Machine-learning estimates, not calculations

PdCoO2 (01-15)/AgYTe2 (001) was studied in estimated r2SCAN+rVV10 (remark: this method failed a lab check: work of separation), where its work of separation equals 1.87 J/m².
Within estimated r2SCAN+rVV10, PtAl (110)/NbAs2 (001) is found to have a work of separation of 3.06 J/m².
Within estimated r2SCAN+rVV10, Pm-3m ScRh3(100) on P63/mmc Ti2AlC(0001) is found to have a work of separation of 5.96 J/m².
Within estimated r2SCAN+rVV10, P63/mmc GaSe(0001) on Cmc21 Ag2GeS3(010) is found to have a work of separation of 0.29 J/m².
BeSe (110)/cubic C (110) was studied in estimated r2SCAN+rVV10, where its work of separation equals 1.23 J/m².
Within estimated r2SCAN+rVV10, SrPd5 (0001)/Be (10-11) is found to have a work of separation of 4.23 J/m².
Within estimated r2SCAN+rVV10, HfH2 (101)/Rb2S5 (001) (remark: this method failed a lab check: work of separation) is found to have a work of separation of 1.7 J/m².
LaMg (110)/PtP2 (110) was studied in estimated r2SCAN+rVV10 (remark: this method failed a lab check: work of separation), where its work of separation equals 2.99 J/m².
cubic La (111)/Ir (111) was studied in estimated r2SCAN+rVV10, where its work of separation equals 4.48 J/m².
Within estimated r2SCAN+rVV10, Pa-3 MgSe2(100) on P-4m2 InGaSb2(001) [zincblende (100)] is found to have a work of separation of 0.69 J/m².
Within estimated r2SCAN+rVV10, Cmcm SrSn(001) on Pnma InSbS3(001) (remark: this method failed a lab check: work of separation) is found to have a work of separation of 0.77 J/m².
Ta3AlC2 (0001)/RuB2 (100) was studied in estimated r2SCAN+rVV10, where its work of separation equals 5.06 J/m².
Within estimated r2SCAN+rVV10, Im-3m K(100) on I4/mcm W2B(101) is found to have a work of separation of 1.1 J/m².
Within estimated r2SCAN+rVV10, I4/mmm SrGa4(103) on P63/mmc Be(10-11) is found to have a work of separation of 1.82 J/m².
Cu3Al (021)/AuI (001) was studied in estimated r2SCAN+rVV10 (remark: this method failed a lab check: work of separation), where its work of separation equals 0.52 J/m².
Within estimated r2SCAN+rVV10, Cu (100)/Zr (10-11) is found to have a work of separation of 3.65 J/m².
Within estimated r2SCAN+rVV10, Ga (010) on top of Hf-terminated SrHfO3 (101) (orthorhombic perovskite structure) (remark: this method failed a lab check: a work of adhesion's change between two substrates) is found to have a work of separation of 0.86 J/m².
Within estimated r2SCAN+rVV10, Cu3Ge (001)/Mg3NF3 (100) (remark: this method failed a lab check: work of separation) is found to have a work of separation of 1.18 J/m².
Within estimated r2SCAN+rVV10, P2/c YTaO4(001) on C2/c GdNbO4(010) is found to have a work of separation of 1.97 J/m².
P63/mmc Co(0001) on Pnma IrGe(001) was studied in estimated r2SCAN+rVV10, where its work of separation equals 3.23 J/m².
ZrTe (10-10)/NiB (010) was studied in estimated r2SCAN+rVV10, where its work of separation equals 0.91 J/m².
FePd (001)/ZnIn2Se4 (100) was studied in estimated r2SCAN+rVV10 (remark: this method failed a lab check: work of separation), where its work of separation equals 1.7 J/m².
Mo(110) on Cu2O(111) (cuprite structure) was studied in estimated r2SCAN+rVV10 (remark: this method failed a lab check: a work of adhesion's change between two substrates), where its work of separation equals 3.01 J/m².
Within estimated r2SCAN+rVV10, AlGaN2 (110) [wurtzite (10-10)]/RbHoSe2 (10-11) is found to have a work of separation of 0.72 J/m².
P6422 TaSi2(10-10) on P63/mmc BaAgSb(10-10) was studied in estimated r2SCAN+rVV10 (remark: this method failed a lab check: work of separation), where its work of separation equals 1.54 J/m².
Al (001) on top of Ta2O5 (111) (B-type pentoxide structure) was studied in estimated r2SCAN+rVV10 (remark: this method failed a lab check: a work of adhesion's change between two substrates), where its work of separation equals 0.97 J/m².
Fm-3m NdSe(100) on P4/mmm BaNb4O6(001) was studied in estimated r2SCAN+rVV10, where its work of separation equals 2.08 J/m².
Pm-3m TbMg(110) on P31c Si3N4(10-10) was studied in estimated r2SCAN+rVV10 (remark: this method failed a lab check: work of separation), where its work of separation equals 3.17 J/m².
R-3c Ni3C(01-12) on I4/mcm Fe2B(101) was studied in estimated r2SCAN+rVV10, where its work of separation equals 4.07 J/m².
Ag (111)/YGe (111) was studied in estimated r2SCAN+rVV10, where its work of separation equals 1.68 J/m².
TiAl (101) on top of ZrO2 (−111) (baddeleyite structure) was studied in estimated r2SCAN+rVV10 (remark: this method failed a lab check: a work of adhesion's change between two substrates), where its work of separation equals 1.62 J/m².
HoHg (100)/Cu3Sn (100) was studied in estimated r2SCAN+rVV10, where its work of separation equals 2.57 J/m².